ML estimates for possibly hypothetical materials.

1. AlSb–AlAs heterointerface on InP(001): ML-HSE06 + SOC (remark: this method failed a lab check) electron barrier from the first layer into the second -0.27 eV
2. CoRhAg (Pnma): ML-DFT (r2SCAN) shear modulus 53 GPa
3. LuKGe2O6 (C2/c): ML-DFT (r2SCAN) mean electron effective mass 0.44 m_e
4. F-43m LiZnP(110) on Fd-3m C(110): ML-r²SCAN+rVV10 with HSE06 band edges valence offset (film less substrate) 0.16 eV
5. amorphous SiO2/HfO2 with a mixed-oxide dipole layer (50% Lu, 50% Ti): ML-DFT (r2SCAN) (remark: a learned potential made the glass; this method failed a lab check; the HfO2 is largely crystalline) threshold shift -0.091 V
6. AlLiScSi2 (I-4m2): ML-DFT (r2SCAN) bulk modulus 82 GPa
7. AuGa2 on CdS(000-1): ML-DFT (r2SCAN) interface energy 0.37 J/m²
8. YVO4(100)/Os(0001) interface: ML-r²SCAN+rVV10 (remark: this method failed a lab check) work of separation 1.01 J/m²
9. Ir2CaO6 (Pnma): ML-hybrid DFT (HSE06) estimated band gap 0.41 eV
10. a-TiSiOx (Ti:Si = 69:31): ML-r²SCAN with HSE06's shift (remark: a learned potential made the glass; this method failed a lab check) estimated Tauc gap 4.27 eV
11. Sc4In3 (P6/mmm): ML-PBEsol + SOC phonon-limited resistivity at 300 K 36.3 μΩ cm
12. Sr0.5Ca0.5Zr0.75Hf0.25O3–BaTiO3 heterointerface on Ba0.5Pb0.5TiO3(001): an ML model of a dielectric-dependent hybrid + SOC (remark: this method failed a lab check) hole barrier from the first layer into the second -0.84 eV
13. IrRu5Sc2 (Cm): ML-DFT (r2SCAN) formation energy -0.32 eV/atom
14. a-La0.42Al0.37Si0.21O1.6: an ML model of a learned potential density 4.43 g/cm³
15. hexagonal Mg(10-10)/TiO2(101) (I4_1/amd) Schottky contact: ML-r²SCAN+rVV10 with HSE06 band edges (remark: this method failed a lab check) electron barrier 0.04 eV
16. ZnIrY (Pnma): ML-DFT (r2SCAN) estimated band gap 0.00 eV
17. bilayer TiSeS4: ML-r²SCAN+rVV10 (remark: this method failed a lab check) work of separation 0.281 J/m²
18. V2Cd3O8 (P2_1), gallium-for-cadmium substitution (Ga_Cd): ML-r²SCAN with HSE06 band edges (remark: further charges may be stable) transition level above valence band (+1/0) 3.29 eV
19. Suzuki-type CdNa6Cl8, oxygen-for-chlorine substitution (O_Cl): ML-hybrid DFT (HSE06) (remark: further charges may be stable) transition level above valence band (+1/0) 1.81 eV
20. RhMn (Pnma): ML-DFT (r2SCAN) bulk modulus 164 GPa
21. B1 MgO(100) on top of Sr5Sb3O12F(0001) (P6_3/m): ML-r²SCAN+rVV10 (remark: this method failed a lab check) work of separation 0.61 J/m²
22. V3Nb20B6 (Fm-3m), Nb and V on each other's sites, charge: 0: ML-DFT (r2SCAN) energy to exchange two nearby atoms 0.05 eV
23. BeLiAsO4 (I-4), (101) face, from the bulk band edges: ML-DFT (r2SCAN) ionization energy 7.99 eV
24. As3Se2 (I4/mmm), (001) face: ML-DFT (r2SCAN) work function 4.75 eV
25. P-3c1 Mg4Ta2O9(0001) on Fd-3m Ge(111): ML-r²SCAN+rVV10 with HSE06 band edges valence offset (film less substrate) -3.09 eV
26. Cu3YO6 (P31m): ML-hybrid DFT (HSE06) electronic permittivity 8.1
27. V2Sc4Si5 (Ibam), neutral vacancy on the vanadium sublattice (v_V), in the vanadium-rich limit: ML-DFT (r2SCAN) formation energy 2.31 eV
28. Ta3WS8 in bilayer form: ML-r²SCAN+rVV10 (remark: this method failed a lab check) work of separation 0.370 J/m²
29. Pd2Al15La2 (Cmmm), (221) face: an ML model of the study of adsorption in HSE06 (starting from r²SCAN's structures) adsorption energy of C by HSE06 2.46 eV
30. a-Sb0.42Se0.33Ta0.19Sn0.06: ML-r²SCAN+rVV10 (remark: a learned potential made the glass) density 6.98 g/cm³
31. a-Y0.55Si0.36Ta0.09O1.77: an ML model of a learned potential density 4.59 g/cm³
32. TeW7O24 (P4/nmm), neutral vacancy on the oxygen sublattice (V_O), in the oxygen-rich limit: ML-r²SCAN+U formation energy 0.91 eV